Estimates, from a fitted model

# ML-estimated resistivity ρ [μΩ·cm]; ML-estimated atomic volume [Å³]; ML-estimated Debye characteristic temperature [K]; ML-estimated highest Raman-active frequency [THz]; ML-estimated enthalpy of formation from the elements [eV/atom]
GdFe = 110, 21, 241, 5.97, -0.05
CoSi₀.₇₆Ge₀.₂₄ = 100, 11.4, 543, 13.1, -0.42
PtC2 = 53, 11.3, 385, 38.6, 0.34
Mn₃NiGe = 150, 13.2, 399, 9.34, -0.22
YbInRh₂ = 18, 17.3, 251, 6.01, -0.69
GdRh₃Si = 110, 15.8, 320, 10.7, -0.90
SiGe₇Au₃ = 65, 19.5, 229, 9.07, 0.01
ZrNiGe = 240, 15.6, 444, 8.57, -0.84
HfGePd = 290, 16.7, 336, 7.27, -0.88
CaCr2As2 = 51, 18.7, 274, 8.34, -0.60
LaB₂ = 45, 14.0, 533, 19.1, -0.55
As₂FeNiSr = 100, 19.0, 244, 7.90, -0.65
Cu₅B₂Au₅ = 20, 13.2, 214, 15.4, 0.06
Eu₃Pt₂₃Si₁₁ = 80, 16.0, 247, 12.3, -0.83
TaMnSn = 160, 17.8, 297, 7.87, -0.09
GdSn0.59Ge1.41 = 55, 22, 248, 6.48, -0.70
NaBe6AlCu5 = 17, 11.4, 534, 18.7, -0.09
La4Mo3 = 190, 27, 158, 6.54, 0.02
MoCo₄ (I4/m) = 51, 11.7, 467, 8.13, -0.01
SrFe₂As₀.₆P₁.₄ = 140, 17.3, 351, 11.2, -0.79
PrIr₂Si₂ = 47, 16.8, 338, 12.9, -1.05
NdAl4Ge2Ba = 62, 23, 325, 10.4, -0.55
YRu₄In₁₂ = 120, 21, 258, 7.14, -0.25
LuNb₂Pb = 67, 21, 191, 6.25, -0.23
Nb₃ZnS₆ = 250, 19.0, 332, 13.1, -1.17
SbTe = 100, 32, 172, 4.77, -0.12
N₀.₀₈Hf₀.₉₂C₀.₉₆₄ = 40, 12.3, 571, 17.9, -1.10
LaCrP₃ = 150, 18.2, 387, 12.8, -0.92
Ti₂SiSe = 66, 16.3, 484, 12.6, -0.98
CoFeAl₁₂ = 38, 15.3, 513, 12.2, -0.22
PrB₂Pt₂N = 110, 13.1, 339, 33.2, -0.85
CaFe₂Sb₂ = 210, 21, 218, 7.40, -0.38